1. V(110) on MoC(10−10) (tungsten carbide structure): ML-r2SCAN+rVV10 (remark: this method failed a lab check) interfacial work of separation 6.28 J m-2
2. a-Hf0.84Ba0.16O1.84: ML-r2SCAN+rVV10 (remark: a learned potential made the glass) ΔEf -3.69 eV per atom